Estimates, from a fitted model

Columns: ML-estimated highest phonon frequency [cm⁻¹]; ML-estimated bulk modulus [GPa]; ML-estimated thermal conductivity [W/(m K)]
Ti3SiC: 657 165 20.6
Sr6(MgO3)5: 694 107 2.75
Er2Sb0.3Ta0.7O2: 521 132 6.4
tristrontium diphosphide (Sr3P2): 237 41.6 1.77
GdSrO3: 573 105 4.10
RbYbZnF6: 562 50 1.95
magnesium metaborate (MgB2O4): 1272 174 14.4
rhombohedral Mn2Sb2Se5W (#148): 264 35.4 1.71
AgSe2S: 380 25.8 0.460
monoclinic Tb2WO6 (#15): 855 153 2.63
LaH6I3O12: 1931 34.2 1.00
Tb2(CO3)3: 1616 90 2.68
KCuN2: 1551 26.6 3.20
LiV2Cl3O13: 1244 19.3 1.54
Y3SnN: 406 94 16.5
rhombohedral Ba8Y6H32O (#148): 1298 40.8 2.70
Sr(HO)2: 3942 31.8 8.1
Ca11Os4O24: 781 116 2.90
BaMnH9: 2015 27.2 2.24
orthorhombic Dy2Si3Ag (#70): 385 96 12.0
Rb2Ba5GeSe8: 235 29.5 0.72
orthorhombic Fe2TeO4 (#62): 759 82 1.93
Cl2NNa5: 437 27.2 2.18
Na1.25Cs0.75O (Fm-3m): 317 34.2 1.41